Approximate values from a learned model for materials that may not exist (not simulated directly)

Q: What does ML-HSE give for tetragonal Ba$_{4}$SbPS [I4mm, no. 107]?
A: The predicted E$_{g}$ is 1.2 eV.

Task: estimate the ML-HSE result for monoclinic NaK$_{2}$BO$_{3}$ [C2/m, no. 12].
Answer: predicted E$_{g}$ 4.7 eV

Q: What does ML-HSE give for tetragonal MnLiSe$_{2}$ [I4$_{1}$/amd, no. 141]?
A: The predicted E$_{g}$ is 0.0 eV.

Task: estimate the ML-HSE result for triclinic Ga$_{17}$Gd$_{12}$Si$_{3}$S$_{45}$N$_{3}$ [P1, no. 1].
Answer: predicted E$_{g}$ 3.1 eV

Task: estimate the ML-DD-r2SCANH with spin-orbit coupling result for triclinic AuAg$_{7}$Ge$_{4}$Se$_{4}$S$_{8}$ [P1, no. 1].
Answer: predicted E$_{g}$ 1.7 eV

Q: What does ML-HSE give for tetragonal SnPd$_{2}$La$_{2}$ [P4/mbm, no. 127]?
A: The predicted E$_{g}$ is 0.0 eV.

Task: estimate the ML-HSE result for K3Ir(CN)6 [Pbcn].
Answer: predicted E$_{g}$ 6.8 eV

Task: estimate the ML-HSE result for monoclinic GdLi$_{3}$I$_{6}$ [C2, no. 5].
Answer: predicted E$_{g}$ 3.9 eV

Q: What does ML-HSE give for monoclinic C$_{5}$HBrClN$_{3}$S [P2$_{1}$/c, no. 14]?
A: The predicted E$_{g}$ is 3.1 eV.

Task: estimate the ML-HSE result for rhombohedral TmKS$_{2}$ [R-3m, no. 166] (remark: 4f levels left out).
Answer: predicted E$_{g}$ 3.3 eV

Q: What does ML-HSE give for UZr2S6 [P-31m]?
A: The predicted E$_{g}$ is 1.7 eV.

Q: What does ML-HSE give for Ca3Ga2Te6 [C2/c]?
A: The predicted E$_{g}$ is 1.7 eV.

Task: estimate the ML-HSE result for orthorhombic Bi$_{2}$MgBa$_{2}$ [Ibam, no. 72].
Answer: predicted E$_{g}$ 0.9 eV

Task: estimate the ML-HSE result for MgWF6 [R-3].
Answer: predicted E$_{g}$ 2.1 eV

Q: What does ML-HSE give for Ca7SiN6 [Pbcn]?
A: The predicted E$_{g}$ is 2.8 eV.

Q: What does ML-GW (G₀W₀@r2SCAN) give for tetragonal Zn$_{3}$MgS$_{4}$ [P-4m2, no. 115]?
A: The predicted E$_{g}$ is 4.1 eV.

Task: estimate the ML-HSE result for monoclinic AlSnPd$_{2}$Ta$_{2}$ [Pm, no. 6].
Answer: predicted E$_{g}$ 0.3 eV

Task: estimate the ML-HSE result for orthorhombic MoO$_{2}$Cl$_{2}$·H$_{2}$O [Pmn2$_{1}$, no. 31].
Answer: predicted E$_{g}$ 3.5 eV

Task: estimate the ML-HSE result for Cs2O [P4/nmm].
Answer: predicted E$_{g}$ 2.0 eV

Task: estimate the ML-HSE result for orthorhombic Au$_{5}$Pd$_{6}$S [Amm2, no. 38].
Answer: predicted E$_{g}$ 0.0 eV

Q: What does ML-HSE give for tetragonal AgSc$_{2}$KTe$_{4}$ [P-4m2, no. 115]?
A: The predicted E$_{g}$ is 1.1 eV.

Q: What does ML-HSE give for orthorhombic KHgO$_{3}$C$_{3}$N$_{3}$ [Pnma, no. 62]?
A: The predicted E$_{g}$ is 4.8 eV.

Q: What does ML-HSE give for trigonal AlCsSbH [P3m1, no. 156]?
A: The predicted E$_{g}$ is 2.2 eV.

Q: What does ML-evGW0 give for trigonal Hg$_{3}$BeCa$_{2}$P$_{4}$ [P-3m1, no. 164]?
A: The predicted E$_{g}$ is 1.1 eV.